Machine-learning estimates for real and hypothetical materials (not simulated directly).

[ML-r²SCAN] MgAl2Pd6Ru3 in No. 123: intensity reflection coefficient at 450 nm = 61.0 %
[ML-r²SCAN] Y6AsP3S2 in No. 12: intensity reflection coefficient at 450 nm = 29.7 %
[ML-r²SCAN] Y2Au6As3 in P-62m: intensity reflection coefficient at 450 nm = 49.6 %
[ML-r²SCAN] Ca2ScSn3 in No. 65: intensity reflection coefficient at 450 nm = 49.6 %
[ML-r²SCAN] Ca2Pt3GaRh4 in No. 115: intensity reflection coefficient at 450 nm = 59.6 %
[ML-r²SCAN] MgNi2Co3 in No. 191: intensity reflection coefficient at 450 nm = 59.4 %
[ML-r²SCAN] SmCu2Si2 in No. 139: intensity reflection coefficient at 450 nm = 46.8 %
[ML-r²SCAN] SrAlIn5 in No. 123: intensity reflection coefficient at 450 nm = 72.3 %